Estimates from a network trained on simulations

film of tetragonal CuBSe2(101) on orthorhombic Ag2GeS3(100); ML-r2SCAN+rVV10 with HSE06 band edges; valence band offset (CuBSe2 relative to Ag2GeS3): 0.81 eV
film of cubic BeSe(110) on zinc-blende ZnTe(100); ML-r2SCAN+rVV10 with HSE06 band edges; valence band offset (BeSe relative to ZnTe): -1.40 eV
Fm-3m PbTe(100) on F-43m ZnTe(100), fit 2; ML-r2SCAN+rVV10 with HSE06 band edges; valence band offset (PbTe relative to ZnTe): -0.16 eV
film of tetragonal LaOBr(001) on hexagonal InN(10-10); ML-r2SCAN+rVV10 with HSE06 band edges; valence band offset (LaOBr relative to InN): -2.18 eV
film of tetragonal CuBSe2(101) on orthorhombic GeSe(100); ML-r2SCAN+rVV10 with HSE06 band edges; valence band offset (CuBSe2 relative to GeSe): 0.09 eV
P212121 Ag2GeO3(011) on P-3m1 Pd3P2S8(0001); ML-r2SCAN+rVV10 with HSE06 band edges; valence band offset (Ag2GeO3 relative to Pd3P2S8): 1.26 eV
film of rhombohedral BaTiO3(11-20) on PbFCl-type NdSF(001), lattice match 2; ML-r2SCAN+rVV10 with HSE06 band edges (remark: 4f levels left out); valence band offset (BaTiO3 relative to NdSF): -1.42 eV
film of orthorhombic P(010) on monoclinic CuNbO3(110); ML-r2SCAN+rVV10 with HSE06 band edges; valence band offset (P relative to CuNbO3): 1.67 eV
P-3m1 La2O3(0001) on R-3c Ga2O3(10-11); ML-r2SCAN+rVV10 with HSE06 band edges; valence band offset (La2O3 relative to Ga2O3): 1.18 eV
film of cubic Ar(110) on rock-salt MgO(100); ML-r2SCAN+rVV10 with HSE06 band edges; valence band offset (Ar relative to MgO): -5.02 eV
film of rock-salt KF(100) on tetragonal TlInTe2(100); ML-r2SCAN+rVV10 with HSE06 band edges; valence band offset (KF relative to TlInTe2): -2.77 eV
film of cubic HfO2(110) on rock-salt TbN(100); ML-r2SCAN+rVV10 with HSE06 band edges (remark: 4f levels left out); valence band offset (HfO2 relative to TbN): -2.23 eV
film of orthorhombic SiS2(010) on α-SeO2(100); ML-r2SCAN+rVV10 with HSE06 band edges; valence band offset (SiS2 relative to SeO2): 2.44 eV
I-42d MgGeP2(001) on C2/c NdB3O6(10-1); ML-r2SCAN+rVV10 with HSE06 band edges (remark: 4f levels left out); valence band offset (MgGeP2 relative to NdB3O6): 3.14 eV
film of hexagonal InGaO3(11-20) on tetragonal CuGaS2(101); ML-r2SCAN+rVV10 with HSE06 band edges; valence band offset (InGaO3 relative to CuGaS2): -2.29 eV
film of pyrochlore Gd2Ti2O7(100) on cubic Si(100), lattice match 3; ML-r2SCAN+rVV10 with HSE06 band edges (remark: 4f levels left out); valence band offset (Gd2Ti2O7 relative to Si): -3.49 eV
film of tetragonal SrMoO4(001) on orthorhombic CaSc2O4(100), lattice match 2; ML-r2SCAN+rVV10 with HSE06 band edges; valence band offset (SrMoO4 relative to CaSc2O4): -1.78 eV
film of fergusonite PrNbO4(22-1) on cubic GaAs(111)B, lattice match 2; ML-r2SCAN+rVV10 with HSE06 band edges (remark: 4f levels left out); valence band offset (PrNbO4 relative to GaAs): -3.63 eV
film of orthorhombic CaZrO3(100) on tetragonal AgInSe2(101); ML-r2SCAN+rVV10 with HSE06 band edges; valence band offset (CaZrO3 relative to AgInSe2): -2.41 eV
film of β-PbF2(111) on tetragonal BaTiO3(210); ML-r2SCAN+rVV10 with HSE06 band edges; valence band offset (PbF2 relative to BaTiO3): -1.07 eV
Pnma SrCaSi(001) on C2/c Y2GeO5(10-1); ML-r2SCAN+rVV10 with HSE06 band edges; valence band offset (SrCaSi relative to Y2GeO5): 4.66 eV
film of hexagonal Na3As(10-11) on orthorhombic P2O5(100); ML-r2SCAN+rVV10 with HSE06 band edges; valence band offset (Na3As relative to P2O5): 6.79 eV
film of rhombohedral BiAlO3(11-20) on cubic ZnSe(110); ML-r2SCAN+rVV10 with HSE06 band edges; valence band offset (BiAlO3 relative to ZnSe): -1.97 eV
P4/nmm SrHCl(001) on C2/c GdNbO4(110); ML-r2SCAN+rVV10 with HSE06 band edges (remark: 4f levels left out); valence band offset (SrHCl relative to GdNbO4): 0.02 eV
film of tetragonal BaWO4(001) on cubic CsF(110); ML-r2SCAN+rVV10 with HSE06 band edges; valence band offset (BaWO4 relative to CsF): 0.38 eV
film of cubic CuI(110) on zinc-blende ZnTe(100); ML-r2SCAN+rVV10 with HSE06 band edges; valence band offset (CuI relative to ZnTe): -0.03 eV
film of cubic ZrO2(110) on rhombohedral CuInO2(11-20); ML-r2SCAN+rVV10 with HSE06 band edges; valence band offset (ZrO2 relative to CuInO2): -1.92 eV
film of wurtz-stannite Cu2ZnSiS4(010) on orthorhombic LaScO3(100); ML-r2SCAN+rVV10 with HSE06 band edges; valence band offset (Cu2ZnSiS4 relative to LaScO3): 1.96 eV
film of α-BiTaO4(010) on cubic In2O3(100); ML-r2SCAN+rVV10 with HSE06 band edges; valence band offset (BiTaO4 relative to In2O3): 0.39 eV
film of orthorhombic BaAu2P4(001) on cubic HfO2(110); ML-r2SCAN+rVV10 with HSE06 band edges; valence band offset (BaAu2P4 relative to HfO2): 3.17 eV
film of antifluorite Li2O(111) on orthorhombic Ag2GeS3(100); ML-r2SCAN+rVV10 with HSE06 band edges; valence band offset (Li2O relative to Ag2GeS3): -0.04 eV
P4/nmm SnO(001) on Pnma Sr3SiO(001), fit 2; ML-r2SCAN+rVV10 with HSE06 band edges; valence band offset (SnO relative to Sr3SiO): -0.50 eV